Surrogate-model predictions for real and hypothetical materials (not first-principles results)

ML-r²SCAN gives a-Si0.62Al0.31La0.07O0.905N0.603 (remark: a learned potential made the glass) a formation energy of -2.23 eV/atom.